Surrogate-model predictions

compound & symmetry & case & functional & remark & result \\
\hline
rutile SnO2 & - & Sb occupying one Sn site directly beside substitutional C on the O site & ML-predicted HSE06 & shallow levels aren't counted & location of ε(+7/+5) above the valence band edge 0.51 eV \\
diamond cubic Si & - & complex of B at a substitutional site and vanadium in an interstitial position & ML-estimated HSE & shallow levels aren't counted & (+/0) donor level above the valence band 0.83 eV \\
bulk hexagonal BN & - & interstitial H paired with Cl at a site normally held by N at nearest-neighbour distance & estimated HSE06 & shallow levels aren't counted & transition level above valence band (+1/-1) 5.21 eV \\
zinc-blende GaSb & - & Ge_Ga-Te_Sb pair & ML-HSE06 & shallow levels aren't counted & +2/0 level relative to the VBM 0.53 eV \\
zinc-blende CdTe & - & nearest-neighbor pair of a beryllium interstitial and magnesium substituting for cadmium & ML-estimated HSE06 & shallow levels aren't counted & transition level above valence band (+2/0) 1.48 eV \\
wurtzite ZnO & - & complex of Ga replacing a Zn atom and P at a Zn site & ML-HSE06 & shallow levels aren't counted & location of ε(+4/+2) above the valence band edge 1.33 eV \\
zinc-blende InP & F-43m & substitutional Ca on the In sublattice paired with a Cl interstitial & estimated HSE06 & shallow levels aren't counted & ε(0/-1) − E_V 1.23 eV \\
wurtzite BeO & - & 1NN complex of a single H interstitial with a single C atom replacing O & estimated HSE06 & shallow levels aren't counted & transition level above valence band (+5/+3) 0.34 eV \\
wurtzite AlN & - & Cl_N-Fe_Al complex & ML-predicted HSE06 & shallow levels aren't counted & +1/0 charge-state transition energy above the VBM 5.13 eV \\
bulk 2H-WSe2 & - & Mg_W-Si_Se pair & estimated HSE06 & shallow levels aren't counted & +1/0 level, VBM-referenced 0.15 eV \\
4H-SiC & - & B at a site normally held by C immediately neighbouring one Mn atom in an interstitial position & ML-HSE06 & shallow levels aren't counted & transition level above valence band (0/-1) 2.86 eV \\
bixbyite In2O3 & Ia-3 & substitutional Ga on the In site and a single In vacancy side by side & surrogate HSE06 & shallow levels aren't counted & +1/0 level, VBM-referenced 0.94 eV \\